{"formula": "Mg3PaTiAlZn2O11", "sg": "C2/c", "xc": "ML-DFT-r2SCAN", "electron-polaron binding energy Eb [meV]": 353}